Estimated by a model fitted to DFT

Compound	Space group	System	Theory	Association energy (positive if bound) for Fermi energy at the conduction band edge [eV]
4H-silicon carbide	P63mc, #186	(Ge_C–Zr_Si) defect complex	surrogate DFT-HSE06	0.01